LiAgPd2F6 (space group R3) by ML-r²SCAN → electron band mass 4.7 m₀
Li$_2$BiSbO$_6$ (space group #9) by ML-r²SCAN → electron band mass 0.50 m₀
FrLiNpSe$_3$ (space group #63) by ML-r2SCAN+rVV10 → electron band mass 5.9 m₀
YAuS$_3$ (space group #11) by ML-r2SCAN+rVV10 → electron band mass 0.61 m₀
Cl6 Cs2 K1 Ru1 (space group #146) by ML-r2SCAN+rVV10 → electron band mass 16.7 m₀
Sn$_2$AgPaS$_5$ (space group #36) by ML-r2SCAN+rVV10 → electron band mass 10.4 m₀
MgP$_4$O$_{11}$ (space group #64) by ML-r²SCAN → electron band mass 0.56 m₀
Tm$_3$Au$_3$Bi$_4$ (space group #220) by ML-r²SCAN → electron band mass 0.218 m₀
Pb$_2$B$_5$O$_9$F (space group #2) by ML-r²SCAN → electron band mass 1.69 m₀
SrSnSe$_3$ (space group #19) by ML-r2SCAN+rVV10 → electron band mass 0.47 m₀
NiGeNaO$_5$ (space group #15) by ML-r2SCAN+U → electron band mass 2.19 m₀
K5ClBr4 (space group I4/mmm) by ML-r2SCAN+rVV10 → electron band mass 0.41 m₀
Mg$_3$SnSi$_2$O$_9$ (space group #2) by ML-r²SCAN → electron band mass 0.48 m₀
MgRh2SF14 (space group P2/c) by ML-r²SCAN → electron band mass 14.1 m₀
C14H8AuFeN7 (space group C2/m) by ML-r2SCAN+rVV10 → electron band mass 4.3 m₀
La$_2$Zn$_2$O$_5$ (space group #62) by ML-r²SCAN → electron band mass 0.50 m₀